These calculated values have been blurred a little, so none is exact

wurtzite aluminium nitride, diffusion of aluminum-site zirconium via aluminum vacancies, doubly negative | approximate DFT (r2SCAN) | migration barrier in all three dimensions: 2.65 eV
YOF in R-3m, Na migration by the interstitial mechanism, rhombohedral, charge +1 | approximate hybrid DFT (HSE06) | migration energy in the (0 0 1) plane: 3.69 eV
anatase titania, diffusion of interstitial germanium, net charge +4 | approximate DFT (r2SCAN) | migration barrier in all three dimensions: 0.97 eV
3C-carborundum, diffusion of interstitial titanium, net charge +4 | approximate hybrid DFT (HSE06) | migration barrier in all three dimensions: 3.54 eV
diamond-cubic carbon, diffusion of interstitial cobalt, net charge 0, unpaired electrons: 1 | approximate DFT (r2SCAN) | migration barrier in all three dimensions: 0.22 eV
zinc-blende cadmium(II) telluride, diffusion of interstitial oxygen, net charge 0 | approximate DFT (r2SCAN) | migration barrier in all three dimensions: 1.44 eV
α-quartz germanium oxide, diffusion of interstitial fluorine, singly positive | approximate DFT (r2SCAN) | Em along [0 0 1]: 1.24 eV
monoclinic hafnium dioxide, diffusion of oxygen-site carbon via oxygen vacancies, net charge 0 | approximate DFT (r2SCAN) | Em along [0 1 0]: 2.53 eV
La2O3 in P-3m1, Be migration by the interstitial mechanism, hexagonal, charge +2 | approximate hybrid DFT (HSE06) (remark: The lowest form's or the saddle's largest moves, in the smaller cell and then in HSE06, add up to over 0.8 Å, so HSE06's value is less sure) | migration energy in the (0 0 1) plane: 0.97 eV
β-trisilicon tetranitride, diffusion of interstitial argon, net charge 0 | approximate DFT (r2SCAN) | Em along [0 0 1]: 0.16 eV
Al2O3 in R-3c, Br migration by the interstitial mechanism, corundum, charge +1 | approximate hybrid DFT (HSE06) | migration barrier in all three dimensions: 1.96 eV
rhombohedral lithium metatantalate, diffusion of interstitial chlorine, singly positive | approximate DFT (r2SCAN) | migration barrier in all three dimensions: 1.11 eV
zinc-blende gallium(III) phosphide, diffusion of gallium-site calcium via gallium vacancies, net charge -4 | approximate DFT (r2SCAN) (remark: The guest and the vacancy have formal charges of one sign, so they may repel, and be kept together only by the definition; The r2SCAN search in 216 sites also met a path whose top is at only about 1.9 eV) | migration barrier in all three dimensions: 2.83 eV